Estimates for ideal, clean interfaces

## hexagonal Hf(10-11) on top of hexagonal C(0001)
estimated r2SCAN+rVV10 results
work of separation: 1.2 J/m²

## hexagonal Re(10-11) on top of hexagonal Ru(0001)
estimated r2SCAN+rVV10 results
work of separation: 5.83 J/m²

## P42/mnm TiO2(100) on P-3m1 SrMg2N2(10-11)
estimated r2SCAN+rVV10 results
work of separation: 0.9 J/m²

## scheelite-type CaZnF4(101) on top of cubic LaN(100)
estimated r2SCAN+rVV10 results
work of separation: 1.27 J/m²

## rhombohedral BaNiF6(11-20) on top of cubic Na2Se(111)
estimated r2SCAN+rVV10 results
work of separation: 0.87 J/m²

## cubic Cu3TaSe4(100) on top of cubic SrO(100)
estimated r2SCAN+rVV10 results
work of separation: 0.92 J/m²

## Ag(111)/olivine-structured BeAl2O4(101) stack
estimated r2SCAN+rVV10 results
remark: this method failed a lab check: a work of adhesion's change between two substrates
work of separation: 0.81 J/m²

## W(110)/delafossite-structured PdCoO2(01−11) stack
estimated r2SCAN+rVV10 results
remark: this method has passed no lab check, and failed one on pairs that react
work of separation: 3.7 J/m²

## γ-AgI(100) on top of cubic AgSbF6(100)
estimated r2SCAN+rVV10 results
work of separation: 0.45 J/m²

## orthorhombic Y3Ge4(001) on top of hexagonal Ru(10-10)
estimated r2SCAN+rVV10 results
work of separation: 3.54 J/m²

## orthorhombic Sb2S3(101) on top of tetragonal Ga2Te5(101)
estimated r2SCAN+rVV10 results
work of separation: 0.28 J/m²

## Cu3Au(111)/tugarinovite-structured WO2(111) stack
estimated r2SCAN+rVV10 results
remark: this method has passed no lab check, and failed one on pairs that react
work of separation: 1.83 J/m²

## hexagonal Hf(0001) on top of monoclinic BaBiO3(10-1)
estimated r2SCAN+rVV10 results
remark: this method failed a lab check: work of separation
work of separation: 5.06 J/m²

## rhombohedral CuInO2(01-12) on top of half-Heusler DyNiSb(100)
estimated r2SCAN+rVV10 results
work of separation: 1.97 J/m²

## orthorhombic SrSn(001) on top of orthorhombic MgSiN2(120)
estimated r2SCAN+rVV10 results
remark: this method failed a lab check: work of separation
work of separation: 1.36 J/m²

## orthorhombic HfSi2(010) on top of orthorhombic GeS(100)
estimated r2SCAN+rVV10 results
remark: this method failed a lab check: work of separation
work of separation: 1.91 J/m²

## I41/a CaZnF4(001) on F-43m BN(100)
estimated r2SCAN+rVV10 results
work of separation: 2.72 J/m²

## Im-3m Mo(111) on R-3m NaHoS2(0001)
estimated r2SCAN+rVV10 results
remark: this method failed a lab check: work of separation
work of separation: 1.37 J/m²

## α-Al(111) on top of rhombohedral TlBiS2(0001)
estimated r2SCAN+rVV10 results
remark: this method failed a lab check: work of separation
work of separation: 0.36 J/m²

## F-43m GaP(110) on R-3m CuAlO2(01-12)
estimated r2SCAN+rVV10 results
work of separation: 0.52 J/m²

## tetragonal Nb21S8(100) on top of monoclinic TaAs2(10-1)
estimated r2SCAN+rVV10 results
work of separation: 2.47 J/m²

## cubic AlP(110) on top of tetragonal ThOS(001)
estimated r2SCAN+rVV10 results
work of separation: 0.52 J/m²

## L10 NbIr(101) on top of hexagonal Ti(10-11)
estimated r2SCAN+rVV10 results
work of separation: 4.6 J/m²

## orthorhombic Cu3Sn(100) on top of rhombohedral Sb(0001)
estimated r2SCAN+rVV10 results
work of separation: 0.93 J/m²

## Bi(0001)/rock salt-structured CaO(001) stack
estimated r2SCAN+rVV10 results
remark: this method failed a lab check: a work of adhesion's change between two substrates
work of separation: 0.4 J/m²

## PbFCl-type NdOCl(001) on top of cubic NaCl(100)
estimated r2SCAN+rVV10 results
work of separation: 0.47 J/m²

## cubic Nb3Pt(110) on top of orthorhombic Ba2ZnBi2(110)
estimated r2SCAN+rVV10 results
remark: this method failed a lab check: work of separation
work of separation: 1.58 J/m²

## orthorhombic CaTi2O4(010) on top of tetragonal RbAlF4(100)
estimated r2SCAN+rVV10 results
remark: this method failed a lab check: work of separation
work of separation: 1 J/m²

## C15 YRh2(110) on top of cubic ScB12(110)
estimated r2SCAN+rVV10 results
work of separation: 4.87 J/m²

## cubic NbO(100) on top of rock-salt GdSb(100)
estimated r2SCAN+rVV10 results
work of separation: 2.99 J/m²

## β-Ta2N(10-10) on top of rhombohedral InF3(10-14)
estimated r2SCAN+rVV10 results
remark: this method failed a lab check: work of separation
work of separation: 3.05 J/m²

## tetragonal Zr2Si(001) on top of tetragonal InGaSb2(100) [zincblende (110)]
estimated r2SCAN+rVV10 results
remark: this method failed a lab check: work of separation
work of separation: 2.34 J/m²